Machine-learning estimates for possibly hypothetical materials (not calculations):

ML-HSE06 run on hexagonal AuRb5P2 (space group P6_3/mmc, hexagonal), oxygen atom occupying a phosphorus lattice site (remark: further charges may be stable) finished: transition level above valence band (+1/0) = 0.77 eV
ML-r2SCAN+rVV10 run on C2/m Ni3Sn4(100) on P3121 GeO2(10-11) (remark: this method failed a lab check) finished: work of separation = 1.91 J/m²
ML-r2SCAN and r2SCAN+rVV10 run on K2Ra2Hf2S9 (space group I222) finished: static permittivity = 10.1
ML-r²SCAN run on ScIr on GaN(10-10) finished: interface energy = 0.54 J/m²
ML-r²SCAN run on C8H8O2Se (space group P-1), (3-11) surface, from the bulk band edges finished: ionization energy = 5.42 eV
ML-r2SCAN+rVV10 with HSE06 band edges run on orthorhombic NbK3Se4 (space group Pnma, orthorhombic), nitrogen atom occupying a selenium lattice site (remark: further charges may be stable) finished: transition level above valence band (0/-1) = 0.88 eV
ML-DD-RSH-CAM run on cubic ordered InAs0.75P0.25 (space group P-43m, cubic), interstitial lithium atom (remark: further charges may be stable) finished: transition level above valence band (+1/0) = 0.75 eV
ML-HSE06 run on trigonal Zn4YKSb4 (space group P-3m1, trigonal) finished: estimated band gap = 0.15 eV
ML-r2SCAN with HSE06's shift run on melt-quenched amorphous S23Si77 (remark: a learned potential made the glass; this method failed a lab check) finished: estimated Tauc gap = 1.55 eV
ML-r²SCAN run on melt-quenched amorphous Ge11Hf3S86 (remark: a learned potential made the glass) finished: static dielectric constant = 5.43
ML-r2SCAN+rVV10 run on tetragonal CaKAs (space group P4/nmm, tetragonal) finished: hole mass = 3.5 m_e
an ML model of a dielectric-dependent hybrid + SOC run on PbZr0.25Ti0.75O3/CaSnO3 on SrZr0.5Sn0.5O3(001) (remark: this method failed a lab check) finished: electron barrier from the first layer into the second = 0.37 eV